Predictions of a model fitted to DFT for real and hypothetical materials.

We ran ML-r²SCAN on a (110)-oriented surface of O22 Te6 W3 Zn1 (I4/mmm) and found that its surface energy is 0.45 J/m2.
When Sb on Te's site in Ba2CaTe3 (P-3m1) is calculated with ML-r²SCAN+rVV10 with HSE06 band edges (remark: further charges may be stable), the transition level above valence band (0/-1) is 0.91 eV.
When LiH5C5O4 (P21/m) is calculated with ML-r²SCAN, the energy of formation is -0.74 eV/atom.
When the yttrium chromium oxide Y3CrO6 (R-3) is calculated with ML-r²SCAN+U and HSE06, the static permittivity is 11.6.
We ran ML-r²SCAN on intermetallic Ba4SrInAu5 (P-6m2) and found that its bulk modulus is 35.4 GPa.
When amorphous As16Ta84 is calculated with ML-r²SCAN+rVV10 (remark: a learned potential made the glass), the formation energy is -0.06 eV/atom.
We ran ML-r²SCAN on the indium tungsten oxide In2WO3 (Pmmm) and found that its energy of formation is -1.43 eV/atom.
When a Fe substitutional on Zn in C1 N2 Zn1 (I-42d) is calculated with ML-r²SCAN with HSE06 band edges (remark: further charges may be stable), the transition level above valence band (0/-1) is 3.95 eV.
We ran ML-r²SCAN on a Sb3Pd gate on a-ZrO2 (remark: a learned potential made the glass) and found that its unrelaxed work of separation is 0.22 J/m².
When glassy bismuth zirconium silicon oxide (Bi0.62Zr0.21Si0.17O1.69) is calculated with ML-r²SCAN with HSE06's shift (remark: a learned potential made the glass; this method failed a lab check), the estimated Tauc gap is 3.59 eV.
When the rubidium neodymium niobium oxide RbNdNb2O7 (P4/mmm) is calculated with ML-HSE (remark: 4f levels left out), the estimated band gap is 3.07 eV.
When Sb2Te3 monolayer on a Ni (100) electrode is calculated with ML-r²SCAN+rVV10 with HSE06 band edges (remark: this method failed a lab check), the electron barrier is -0.18 eV.
When amorphous Hf55N37C8 at 2.961 g/cm³ is calculated with ML-r²SCAN+rVV10 (remark: a learned potential made the glass), the formation energy is -1.13 eV/atom.
When InAs/Zn0.4375Cd0.5625S0.6875Te0.3125 on GaSb(001) is calculated with ML-HSE06+SOC (remark: this method failed a lab check), the hole barrier from the first layer into the second is 0.39 eV.
We ran ML-HSE06+SOC on In0.3125Al0.5625Ga0.125As/AlAs0.75Sb0.25 (substrate: In0.375Al0.625As(001)) (remark: this method failed a lab check) and found that its hole barrier from the first layer into the second is -0.10 eV.
We ran ML-HSE06+SOC on GaSb/Hg0.4375Cd0.4375Mg0.125S0.6875Se0.3125 (substrate: InAs(001)) (remark: this method failed a lab check) and found that its hole barrier from the first layer into the second is 1.35 eV.
We ran ML-HSE06+SOC on AlAs/Si0.03125Ge0.96875 on Al0.9375Ga0.0625As(001) (remark: this method failed a lab check) and found that its hole barrier from the first layer into the second is -1.23 eV.
We ran ML-r²SCAN+rVV10 with HSE06 band edges on RuAl (110) in contact with 4H-type SiC (10−10) and found that its electron barrier is 1.75 eV.
When melt-quenched amorphous Co-Ni-Y-Si (30 at.% Ni, 19 at.% Y and 5 at.% Si, balance Co) is calculated with ML-r²SCAN (remark: a learned potential made the glass; the modulus is about 15% above a fully relaxed glass's), the Young's modulus is 100 GPa.
When a (001)-oriented surface of Ag2 F2 O6 Se2 Zr1 (Cmce) (from the bulk band edges) is calculated with ML-r²SCAN, the ionization energy is 5.62 eV.
When an Ag vacancy defect in silver aluminum sulfide AgAlS2 (I-42d) is calculated with ML-HSE (remark: further charges may be stable), the transition level above valence band (0/-1) is 0.24 eV.
We ran ML-r²SCAN on a (0001)-oriented surface of F1 O1 Sc1 (R-3m) and found that its adsorption energy of H by r2SCAN is 1.96 eV.
When amorphous Ni62P23Co15 is calculated with ML-r²SCAN (remark: a learned potential made the glass; the modulus is about 15% above a fully relaxed glass's), the Young's modulus is 127 GPa.
When the calcium palladium silicide Ca2PdSi2 (C2/m) is calculated with ML-r²SCAN, the shear modulus is 41.0 GPa.
We ran ML-r²SCAN on intermetallic VPt2Co (Ama2) and found that its plasma frequency is 2.51 eV.
When Al1 In2 P1 Se3 (P2221) is calculated with ML-r²SCAN+rVV10, the static permittivity is 10.5.
When amorphous Si72Ti21Mg7 oxide is calculated with an ML model of a learned potential, the density is 2.43 g/cm³.
We ran ML-r²SCAN+rVV10 with HSE06 band edges on PbI2 monolayer on a Sn (100) electrode (remark: this method failed a lab check) and found that its electron barrier is -0.06 eV.
We ran ML-r²SCAN+rVV10 on a 413 MAX phase AlTi4N3 (0001)/high-temperature hexagonal BaAl2O4 (0001) junction (remark: this method failed a lab check) and found that its work of separation is 2.41 J/m².
We ran ML-r²SCAN on the BeTe (001)–Ti2N interface and found that its interface energy is 1.06 J/m².
We ran ML-r²SCAN+rVV10 on monolayer InSe on Cu(100) and found that its unrelaxed work of separation is 0.85 J/m².
When the (001) surface of Th6V6Ga9Sn2Hg9 (Pmmm) is calculated with ML-r²SCAN, the surface energy is 0.89 J/m2.